Formula & Symmetry & Theory & Size of hydrostatic d [pC/N] \\
\hline
Bi$_2$VO$_4$(AsO$_4$) & I-4m2 & ML-DFT (r2SCAN) & 0.70 \\
La2U3InAg4S14 & Cm & ML-DFT (r2SCAN) & 4.81 \\
ordered Hf$_{0.5}$Zr$_{0.5}$Mg$_{0.6}$Zn$_{0.4}$O$_3$ & R3 & ML-DFT (r2SCAN) & 0.65 \\
NiSi$_3$As$_2$ & P1 & ML-DFT (r2SCAN) & 1.33 \\
AlMnNd3S7 & P63 & ML-r2SCAN and HSE06 & 14.16 \\
ordered ZrPtGa$_{0.5}$In$_{0.5}$ & I-42d & ML-DFT (r2SCAN) & 0.04 \\
ordered Sr$_{0.5}$Ba$_{1.5}$Ge & Pmc2$_1$ & ML-DFT (r2SCAN) & 1.58 \\
Sr$_2$SnSe$_4$ & Ama2 & ML-r2SCAN+rVV10 and r2SCAN & 0.67 \\
Lu$_5$Bi$_3$O$_{12}$ & I2$_1$2$_1$2$_1$ & ML-DFT (r2SCAN) & 0.20 \\
HgBeSi$_2$P$_4$ & I-4 & ML-DFT (r2SCAN) & 0.04 \\
pabstite (BaSnSi3O9) & - & ML-DFT (r2SCAN) & 0.00 \\
UCoInO6 & P42nm & ML-PBEsol+U & 1.36 \\
SrGeB2S6 & P1 & ML-DFT (r2SCAN) & 5.13 \\
Cu$_3$PTeSe$_3$ & Cm & ML-DFT (r2SCAN) & 1.46 \\
BeGe2P2 & P1 & ML-DFT (r2SCAN) & 0.93 \\
Ca3MnS4 & P3m1 & ML-r2SCAN and HSE06 & 6.40 \\